Estimates from a network trained on simulations for known or invented materials (not first-principles results):

With ML-r²SCAN+rVV10, we obtain for TiHfGe2AsTe (P4/nmm, tetragonal) a predicted band gap Eg of 0.00 eV.
Calculations on PRu2O6 (Pmn21, orthorhombic) with ML-r²SCAN+U yield a K0 of 192 GPa.
With ML-DFT-r2SCAN, we obtain for ZrTaNb2C3N (P4/mmm) a K0 of 301 GPa.
Calculations on HfPtO4 (P2/m, monoclinic) with ML-DFT-r2SCAN yield a shear modulus of 84 GPa.
With ML-r²SCAN+rVV10 with HSE06 band edges, we obtain for the interface between Cu(001) and SrO(001) an Ec − EF at the interface of 2.20 eV.
With ML-DFT-r2SCAN, we obtain for ReAgSr2O6 (P21/c, monoclinic) a K0 of 98 GPa.
With ML-r²SCAN+rVV10 with HSE06 band edges, we obtain for LaRh2(111) on a Ge2Sb2Te5(0001) substrate (remark: this method failed a lab check) an Ec − EF at the interface of 0.10 eV.
Calculations on ScMn7S8 (Immm, orthorhombic) with ML-DFT-r2SCAN yield a shear modulus of 44.6 GPa.
With ML-r²SCAN+rVV10 with HSE06 band edges, we obtain for InBi(001) on a tetragonal ZrO2(100) substrate, fit 2 (remark: this method failed a lab check) an Ec − EF at the interface of 2.66 eV.
With ML-r²SCAN+rVV10, we obtain for Cu2O(111) with a Zr(10-10) overlayer (remark: this method failed a lab check) a work of separation W_sep of 4.60 J/m^2.
With ML-RPBE, we obtain for the (100) facet of PtSrGe (P213, cubic) a DFT-RPBE OH adsorption energy of -1.30 eV.
With ML-r²SCAN with hybrid band edges, we obtain for an a-Hf0.5Zr0.5O1.5Nd0.17 gate dielectric on 4H-SiC (remark: a learned potential made the glass; this method failed a lab check; 4f levels left out) a CBO (Hf0.5Zr0.5O1.5Nd0.17 relative to 4H-SiC) of 0.26 eV.
With ML-DFT-r2SCAN, we obtain for AlGaN2(000-1) covered by HfNi2Ga an interfacial energy of 0.52 J/m^2.
With ML-DFT-r2SCAN, we obtain for Ba3PdO5 (P-1) an average linear thermal expansion coefficient at room temperature of 13.2 ppm/°C.
Calculations on WCuZn5O9 (Pbca, orthorhombic) (temperature: 300) with ML-DFT-r2SCAN yield a κL (avg., isotopically pure, 300 K, r2SCAN-BTE) of 2.90 W/m-K.
Calculations on MnBa3N3 (Cmcm, orthorhombic) (evaluated at temperature T = 300 K) with ML-DFT-r2SCAN yield a κL (isotopically pure) of 2.07 W/m-K.
With ML-DFT-r2SCAN, we obtain for the (10-10) surface of BaYPd2Ge2 (P-3m1) a work function of 3.26 eV.
With ML-r²SCAN+rVV10, we obtain for amorphous niobium lanthanum oxide (La/(Nb+La) = 0.36) (remark: a learned potential made the glass) an elastic modulus of 74 GPa.
Calculations on BaTiF6(01-12) with a Ca3Ti2O7(100) overlayer with ML-r²SCAN+rVV10 (remark: this method failed a lab check) yield a work of separation W_sep of 0.76 J/m^2.
With ML-r²SCAN+rVV10 with HSE06 band edges, we obtain for the Ag(111)/ML WSSe (S side down) contact (remark: this method failed a lab check) an Ec − EF at the interface of 0.33 eV.
With ML-r²SCAN+U, we obtain for LaV(AsO4)2 (C2) (at 300 K) a κL (isotopically pure) of 2.48 W/m-K.
With ML-DFT-HSE06, we obtain for the (01-11) facet of BiLaO2S (P3m1, trigonal) (from the bulk band edges) an ionization potential (IP) of 5.52 eV.
With ML-DFT-r2SCAN, we obtain for Ag4MoIrAu2 (Cmcm) a heat of formation of 0.10 eV per atom.
Calculations on ScAu8Ge4 (I4/mmm) with ML-DFT-r2SCAN yield a free-carrier plasma frequency of 4.60 eV.
Calculations on a dilute P impurity in Cu (copper) with ML-DFT-r2SCAN yield a heat of solution with respect to the pure elemental solute of 0.19 eV.
With ML-DFT-r2SCAN, we obtain for In5Au3Mg2 (Cmc21, orthorhombic) a free-carrier plasma frequency of 4.85 eV.
Calculations on the (201) facet of RuHfB4 (Cmmm, orthorhombic) with ML-DFT-r2SCAN yield a surface energy γ of 2.24 J/m^2.
With ML-HSE06 + SOC, we obtain for Hg0.6875Cd0.3125Te/Cd0.75Mg0.25Te on Hg0.375Cd0.625Te(001) (remark: this method failed a lab check) a VBO (Hg0.6875Cd0.3125Te − Cd0.75Mg0.25Te) of 0.48 eV.
With ML-r²SCAN with HSE06 band edges, we obtain for Li on AlN(0001) (remark: this method failed a lab check) an Ec − EF at the interface of 1.92 eV.
With ML-DFT-r2SCAN, we obtain for ScYSrBaO5 (Pnnm, orthorhombic) a heat of formation of -3.47 eV per atom.
With ML-r²SCAN with hybrid band edges, we obtain for amorphous Hf0.7Si0.3O2 on Ga2AsP (remark: a learned potential made the glass; this method failed a lab check) a CBO (Hf0.7Si0.3O2 relative to Ga2AsP) of 2.12 eV.
Calculations on InAs(110) with an AgLaOS(001) overlayer with ML-r²SCAN+rVV10 (remark: this method failed a lab check) yield a work of separation W_sep of 0.97 J/m^2.